Task: estimate the ML-r²SCAN result for YSO4Cl [P21/c] (T = 300 K).
Answer: median heat-carrier lifetime 2.35 ps

Task: estimate the ML-r²SCAN result for Zn3AuPt2Y3 [P-62m].
Answer: minimum plasma energy ħω_p 3.30 eV